Surrogate-model predictions

hexagonal Tc (0001)/β-TeO3 (12-32) junction by estimated r2SCAN+rVV10 (remark: this method failed a lab check: work of separation) -> W_sep 4.84 J/m2
cubic FeRh (100)/rhombohedral LaAlO3 (10-14) junction by estimated r2SCAN+rVV10 (remark: this method failed a lab check: work of separation) -> W_sep 1.71 J/m2
P-62m Pd2Si(10-10) on Pmc21 AlInN2(110) [wurtzite (10-10)] by estimated r2SCAN+rVV10 (remark: this method failed a lab check: work of separation) -> W_sep 2.34 J/m2
cation-ordered rock-salt Li3NbO4 (100)/orthorhombic SiSe2 (010) junction by estimated r2SCAN+rVV10 -> W_sep 0.28 J/m2
α-Ta (100)/tetragonal CoPt (001) junction by estimated r2SCAN+rVV10 -> W_sep 4.73 J/m2
cubic CoSi2 (111)/tetragonal Ga2Te5 (101) junction by estimated r2SCAN+rVV10 (remark: this method failed a lab check: work of separation) -> W_sep 1.07 J/m2
I4/mcm Pt3Ge(101) on P6222 NbSi2(10-10) by estimated r2SCAN+rVV10 -> W_sep 3.61 J/m2
hexagonal NiSb (10-10)/trigonal Nd2O2S (0001) junction by estimated r2SCAN+rVV10 (remark: this method failed a lab check: work of separation) -> W_sep 0.5 J/m2
B2 ErMg (100)/hexagonal Ru7B3 (0001) junction by estimated r2SCAN+rVV10 -> W_sep 4.33 J/m2
Mo (110) on a MgB2 (10−11) substrate by estimated r2SCAN+rVV10 (remark: this method has passed no lab check, and failed one on pairs that react) -> W_sep 4.01 J/m2
chalcopyrite CuAlTe2 (001)/orthorhombic PbZrO3 (001) junction by estimated r2SCAN+rVV10 -> W_sep 0.49 J/m2
tetragonal Mo2B (211)/cubic CsPbCl3 (100) junction by estimated r2SCAN+rVV10 (remark: this method failed a lab check: work of separation) -> W_sep 1.25 J/m2
F-43m SiC(100) on I4/mmm Rb2CaH4(001) by estimated r2SCAN+rVV10 -> W_sep 2.2 J/m2
orthorhombic AlGaN2 (100) [wurtzite (11-20)]/cubic MgS (100) junction by estimated r2SCAN+rVV10 -> W_sep 2.39 J/m2
cubic CoSi2 (110)/orthorhombic W2C (010) junction by estimated r2SCAN+rVV10 -> W_sep 4.23 J/m2
P63/mmc Ta3AlC2(0001) on Cmcm HfSi2(010) by estimated r2SCAN+rVV10 -> W_sep 5.22 J/m2